Estimated by a model fitted to DFT

| Crystal | Case | Method | Binding energy (positive if they attract) (between neutral defects) [eV] |
|---|---|---|---|
| low quartz (silica) | Zn-Ga pair (Zn_Si–Ga_Si) | estimated HSE06 hybrid DFT | 1.29 |